Task: estimate the ML-r2SCAN meta-GGA result for a (131)-oriented surface of GeN2OSi [Amm2, no. 38].
Answer: surface formation energy 1.9 J/m2

Task: estimate the ML-HSE06 hybrid DFT result for a (100)-oriented surface of FNa3O [Pm-3m, no. 221] (from the bulk band edges).
Answer: ionization potential 4.1 eV